- KTl2Bi3 (P-421m): ML-r²SCAN+rVV10 estimated bandgap 0.0 eV
- cubic Ti<sub>3</sub>Tc<sub>4</sub>Zn (Im-3m, No. 229): ML-DFT-r2SCAN estimated bandgap 0.0 eV
- Sr2LiLaAl2Ir2 (Pmm2): ML-r²SCAN+rVV10 estimated bandgap 0.0 eV
- trigonal Sr<sub>7</sub>Ga (P-3m1, No. 164): ML-DFT-r2SCAN estimated bandgap 0.0 eV
- tetragonal Ca<sub>4</sub>ScCu<sub>5</sub> (P4/mmm, No. 123): ML-DFT-r2SCAN estimated bandgap 0.0 eV
- LaAlZn2GaCu3 (P4/mmm): ML-DFT-r2SCAN estimated bandgap 0.0 eV
- orthorhombic LaRh<sub>2</sub>Ga<sub>5</sub> (Immm, No. 71): ML-DFT-r2SCAN estimated bandgap 0.0 eV
- hexagonal V<sub>2</sub>CuC (P6<sub>3</sub>/m, No. 176): ML-DFT-PBEsol estimated bandgap 0.0 eV